This document contains no calculations or measurements, only machine-learned estimates of what each named method would give. Some random noise has been added.

ML-predicted HSE06 pair dissociation energy (energy needed to split the neutral pair into isolated neutral defects) for Pt substituting for Si directly beside substitutional Ca on the Ge site in SiGe: 1.6 eV.
Entry for silicon with Ba at a site normally held by Si sitting right next to an extra Zn atom between lattice sites: ML-predicted HSE06 neutral complex binding energy = 2.95 eV.
The entry for an interstitial O atom attached to the C2V complex in Ge (Fd-3m) (remark: all defects neutral) records the ML-predicted HSE06 interstitial trapping energy as about 2.3 eV.
Property: defect-pair binding energy (all species neutral, positive for attraction); system: Sb occupying one Si site in the first coordination shell of Co on the Si sublattice in Si; ML-predicted HSE06 value: 1.59 eV.
The entry for SiGe (F-43m) with Ru occupying one Si site sitting right next to interstitial Fe records the ML-predicted HSE06 pair binding strength (energy by which the neutral pair lies below its separate neutral constituents) as 1.4 eV.
Going by ML-predicted HSE06, the incremental interstitial binding energy for an interstitial Hf atom trapped by a vacant site bordered by one B in substitutional positions in Ge (remark: all defects neutral) should be 4.3 eV.
For reference, the ML-predicted HSE06 neutral complex binding energy for an interstitial vanadium atom with Zr at an interstitial site as its nearest neighbour in SiGe is 1.53 eV.
In ML-predicted HSE06, the interstitial trapping energy associated with one Ni atom in an interstitial position trapped by a complex of one vacancy and one N on adjoining lattice sites in Ge (remark: all defects neutral) is about 3.15 eV.
The entry for the Se_Si substitutional defect adjacent to Mg occupying one Si site in Si (remark: all defects neutral) records the ML-predicted HSE06 pairwise binding energy as 2.86 eV.
In ML-predicted HSE06, the interstitial trapping energy (energy before capture minus energy after, neutral charge states throughout) associated with the Cu interstitial trapped by the CV complex in silicon is 4.02 eV.
With the ML-predicted HSE06 functional, the neutral-pair binding energy (positive when the pair is more stable than its separate neutral parts) for substitutional Hf on the Si site and an extra Sc atom between lattice sites in adjacent positions in the SiGe lattice works out to about 1.8 eV.
The ML-predicted HSE06 stepwise interstitial binding energy for the complex formed when the Ta interstitial joins a vacancy with three Ge on neighbouring lattice sites in silicon (remark: all defects neutral) is 2.82 eV.
For a defect pair in SiGe (F-43m) with one Mn atom in an interstitial position next to P occupying one Si site, the pair stabilization energy (energy saved by combining two neutral defects into a neutral complex) expected from ML-predicted HSE06 is 0.2 eV.
The ML-predicted HSE06 neutral binding energy (referenced to the two isolated neutral defects, positive if pairing is favoured) for Y on the Si sublattice with substitutional Se on the Si site as its nearest neighbour in Si is about 2.5 eV.
